Formula & Symmetry & Case & Method & Result \\
\hline
K$_{8}$GeSb$_{4}$ & P-1, no. 2 & temperature: 300 & ML-r²SCAN & mean κ$_{lat}$ at 300 K with no phonon–isotope scattering (r2SCAN phonon BTE) 0.46 W/mK \\
Ba(TeCN)Br & P2$_{1}$/m, no. 11 & at a temperature of 300 K & ML-r²SCAN & isotope-pure lattice thermal conductivity (LTC) 0.97 W/mK \\
La$_{3}$Ga$_{5}$O$_{12}$ & Ia-3d, no. 230 & at a temperature of 300 K & ML-r²SCAN & isotope-pure lattice thermal conductivity (LTC) 6.9 W/mK \\
Th$_{4}$Co$_{3}$Sb$_{4}$Ru & F-43m, no. 216 & - & ML-r²SCAN & mean κ$_{lat}$ at 300 K with no phonon–isotope scattering (r2SCAN phonon BTE) 4.2 W/mK \\
Ra$_{2}$Si$_{2}$GeO$_{8}$ & Pca2$_{1}$, no. 29 & at a temperature of 300 K & ML-r²SCAN & isotope-pure lattice thermal conductivity (LTC) 1.36 W/mK \\
Zn3Sn2As4Te & I-4m2 & temperature: 300 & ML-r²SCAN+rVV10 & mean κ$_{lat}$ at 300 K with no phonon–isotope scattering (r2SCAN phonon BTE) 13.7 W/mK \\
SrNiO$_{3}$ & C2/c, no. 15 & at a temperature of 300 K & ML-r²SCAN+U & isotope-pure lattice thermal conductivity (LTC) 5.1 W/mK \\
Pb$_{4}$TiSn$_{2}$TeO$_{13}$ & P2$_{1}$, no. 4 & - & ML-r²SCAN & mean κ$_{lat}$ at 300 K with no phonon–isotope scattering (r2SCAN phonon BTE) 0.97 W/mK \\
Na$_{2}$CaV$_{4}$O$_{12}$ & P4/nbm, no. 125 & temperature: 300 & ML-r²SCAN & mean κ$_{lat}$ at 300 K with no phonon–isotope scattering (r2SCAN phonon BTE) 1.85 W/mK \\
Be$_{6}$SnTe$_{8}$ & P-42m, no. 111 & temperature: 300 & ML-r²SCAN+rVV10 & mean κ$_{lat}$ at 300 K with no phonon–isotope scattering (r2SCAN phonon BTE) 13.0 W/mK \\
BaSnBi4O9 & F-43m & temperature: 300 & ML-r²SCAN+rVV10 & mean κ$_{lat}$ at 300 K with no phonon–isotope scattering (r2SCAN phonon BTE) 1.17 W/mK \\
Rb2GeF6 & Fm-3m & at 300 K & ML-r²SCAN & isotope-pure lattice thermal conductivity (LTC) 1.10 W/mK \\
NaBa$_{3}$BiO$_{6}$ & R-3c, no. 167 & at a temperature of 300 K & ML-r²SCAN & isotope-pure lattice thermal conductivity (LTC) 3.15 W/mK \\
In$_{7}$Ga$_{8}$BAs$_{16}$ & I4$_{1}$/amd, no. 141 & temperature: 300 & ML-r²SCAN & mean κ$_{lat}$ at 300 K with no phonon–isotope scattering (r2SCAN phonon BTE) 7.6 W/mK \\
BaHg2Si2O7 & Cmcm & at 300 K & ML-r²SCAN & isotope-pure lattice thermal conductivity (LTC) 1.52 W/mK \\
MnAuF$_{5}$ & Amm2, no. 38 & at a temperature of 300 K & ML-r²SCAN & isotope-pure lattice thermal conductivity (LTC) 2.17 W/mK \\
FrRa2Co2F9 & R3m & at 300 K & ML-r²SCAN+U & isotope-pure lattice thermal conductivity (LTC) 1.36 W/mK \\
ZnMg3Te4 & P-43m & temperature: 300 & ML-r²SCAN+rVV10 & mean κ$_{lat}$ at 300 K with no phonon–isotope scattering (r2SCAN phonon BTE) 11.5 W/mK \\
Sc$_{2}$Pt$_{2}$O$_{7}$ & Fd-3m, no. 227 & temperature: 300 & ML-r²SCAN & mean κ$_{lat}$ at 300 K with no phonon–isotope scattering (r2SCAN phonon BTE) 14.2 W/mK \\
ZnMnSnF6 & P-31c & at 300 K & ML-r²SCAN+U+rVV10 & isotope-pure lattice thermal conductivity (LTC) 1.36 W/mK \\
Rb$_{2}$Cr$_{2}$UO$_{10}$ & P-1, no. 2 & at a temperature of 300 K & ML-r²SCAN & isotope-pure lattice thermal conductivity (LTC) 0.66 W/mK \\
ScO(OH) & Pnma, no. 62 & at a temperature of 300 K & ML-r²SCAN & isotope-pure lattice thermal conductivity (LTC) 14.2 W/mK \\
Gd$_{3}$CaGaS$_{7}$ & P6$_{3}$, no. 173 & at a temperature of 300 K & ML-r²SCAN & isotope-pure lattice thermal conductivity (LTC) 1.63 W/mK \\
ScAl$_{7}$N$_{8}$ & Cm, no. 8 & at a temperature of 300 K & ML-r²SCAN & isotope-pure lattice thermal conductivity (LTC) 103 W/mK \\
YAuMnTe3 & Cmcm & at 300 K & ML-r²SCAN+rVV10 & isotope-pure lattice thermal conductivity (LTC) 0.96 W/mK \\
LaY$_{3}$Se$_{6}$ & Cmc2$_{1}$, no. 36 & at a temperature of 300 K & ML-r²SCAN & isotope-pure lattice thermal conductivity (LTC) 1.95 W/mK \\
Rb2P3 & Fmmm & - & ML-r²SCAN+rVV10 & mean κ$_{lat}$ at 300 K with no phonon–isotope scattering (r2SCAN phonon BTE) 0.85 W/mK \\
Mg6ZnCoO8 & P4/mmm & at 300 K & ML-r²SCAN & isotope-pure lattice thermal conductivity (LTC) 24.6 W/mK \\
FrBa$_{3}$Sn$_{5}$NbO$_{16}$ & P2$_{1}$/m, no. 11 & temperature: 300 & ML-r²SCAN & mean κ$_{lat}$ at 300 K with no phonon–isotope scattering (r2SCAN phonon BTE) 3.6 W/mK \\
Ba2CaY4F18 & P-3 & - & ML-r²SCAN & mean κ$_{lat}$ at 300 K with no phonon–isotope scattering (r2SCAN phonon BTE) 1.93 W/mK \\
Sr$_{6}$YScInBSb$_{8}$ & P2$_{1}$2$_{1}$2$_{1}$, no. 19 & - & ML-r²SCAN & mean κ$_{lat}$ at 300 K with no phonon–isotope scattering (r2SCAN phonon BTE) 1.08 W/mK \\
In$_{2}$Se$_{5}$ & Cc, no. 9 & at a temperature of 300 K & ML-r²SCAN+rVV10 & isotope-pure lattice thermal conductivity (LTC) 0.96 W/mK \\